## LuGa2Co6Ge6C (P4mm)
ML-r²SCAN results
largest site-resolved magnetic moment: 0.54 μ_B

## orthorhombic ZrFeSn₂ (Cmmm)
ML-r²SCAN results
largest site-resolved magnetic moment: 2.65 μ_B

## Li4Ru3Te5O16 (P1)
ML-r²SCAN+U+rVV10 results
largest site-resolved magnetic moment: 0.82 μ_B

## cubic Ho₄AgIrN₈ (Fd-3m)
ML-r²SCAN results
remark: 4f moments left out
largest site-resolved magnetic moment: 0.51 μ_B

## Co2MoN3 (Imm2)
ML-r²SCAN results
largest site-resolved magnetic moment: 2.06 μ_B

## trigonal Lu₂Gd₁₁Sb₁₂ (P-3)
ML-r²SCAN results
largest site-resolved magnetic moment: 7.3 μ_B

## hexagonal FePd₁₁Bi₃₆ (P-62m)
ML-r²SCAN+rVV10 results
largest site-resolved magnetic moment: 2.70 μ_B

## triclinic Cr₁₁OsF₃₆ (P1)
ML-r²SCAN results
largest site-resolved magnetic moment: 2.44 μ_B

## monoclinic NbVCr₂Cd₄O₁₂ (Cc)
ML-PBEsol results
largest site-resolved magnetic moment: 2.03 μ_B

## PrSn2TaV8O28 (P21)
ML-r²SCAN results
remark: 4f moments left out
largest site-resolved magnetic moment: 0.69 μ_B

## tetragonal KNi₂Te₂ (I4/mmm)
ML-revTPSS results
largest site-resolved magnetic moment: 0.41 μ_B

## tetragonal MnCoNi₂ (P4/mmm)
ML-r²SCAN results
largest site-resolved magnetic moment: 3.45 μ_B